Machine-learning estimates, not calculations

{"compound": "rutile germanium oxide", "space_group": "P4_2/mnm, no. 136", "system": "Be–Cr defect pair (Be_{Ge}–Cr_{i})", "method": "estimated DFT-HSE06", "remark": "shallow levels aren't counted", "E(+2/+1) - E_VBM [eV]": 0.46}
{"compound": "monoclinic hafnium dioxide", "space_group": "P2_1/c, no. 14", "system": "interstitial Fe diffusion, triply positive", "method": "surrogate DFT-r2SCAN", "migration barrier [eV]": 3.33}
{"compound": "zinc blende ZnTe", "space_group": "F-43m, no. 216", "system": "interstitial Cr diffusion, triply positive", "method": "surrogate DFT-r2SCAN", "migration barrier [eV]": 1.06}
{"compound": "c-silicon", "system": "Al–Na defect pair (Al_{Si}–Na_{i})", "method": "ML-predicted DFT-HSE06", "Eb (positive means attraction) for (Al_{Si}-Na_{i})^{0} formed from Al_{Si}^{-1} + Na_{i}^{+1} [eV]": 0.57}
{"compound": "w-aluminum nitride", "system": "In–O defect pair (In_{Al}–O_{i})", "method": "ML-predicted DFT-HSE06", "Eb (positive means attraction) for Fermi level at the valence band maximum [eV]": -0.01}
{"compound": "hexagonal gallium(III) nitride", "system": "Hf–W defect pair (HfGa–WGa)", "method": "surrogate DFT-HSE06", "remark": "shallow levels aren't counted", "E(+1/0) - E_VBM [eV]": 3.07}
{"compound": "h-BN", "space_group": "P63/mmc", "system": "Ag on B's site next to Zn on B's site", "method": "estimated DFT-HSE06", "Eb (positive means attraction) for (Ag_{B}-Zn_{B})^{-3} formed from Ag_{B}^{-2} + Zn_{B}^{-1} [eV]": -1.38}
{"compound": "InGaZnO4", "space_group": "P2/m", "system": "B on In's site next to Zr on In's site, an ordered alloy", "method": "ML-predicted DFT-HSE06", "Eb (positive means attraction) for (B_{In}-Zr_{In})^{+2} formed from B_{In}^{+1} + Zr_{In}^{+1} [eV]": 0}
{"compound": "rutile stannic oxide", "space_group": "P4_2/mnm, no. 136", "system": "O-vacancy-assisted migration of O-site S, net charge 0", "method": "ML-DFT-HSE06", "migration barrier [eV]": 3.11}
{"compound": "tetragonal SrTiO3", "space_group": "I4/mcm", "system": "Al on Ti's site next to Te on O's site", "method": "ML-DFT-HSE06", "Eb (positive means attraction) for Fermi level at the host's own trapped hole's level [eV]": 1.25}
{"compound": "4H-silicon carbide", "system": "Ba–Li defect pair (Ba_{C}–Li_{i})", "method": "surrogate DFT-HSE06", "Eb (positive means attraction) for (Ba_{C}-Li_{i})^{-1} formed from Ba_{C}^{-2} + Li_{i}^{+1} [eV]": 1.89}
{"compound": "beta-Ga2O3", "space_group": "C2/m", "system": "Al on Ga's site next to N on O's site", "method": "estimated DFT-HSE06", "Eb (positive means attraction) for (Al_{Ga}-N_{O})^{+2} formed from Al_{Ga}^{0} + N_{O}^{+2} [eV]": -0.32}